compound & symmetry & case & theory & remark & formation energy with the Fermi level at midgap [eV] \\
\hline
HfO₂ (hafnium dioxide) & Pbca, no. 61 & substitutional N on the O site (N_O), growth conditions most conducive to defect formation & ML-r2SCAN with HSE06 band edges & further charges may be stable & 1.4 \\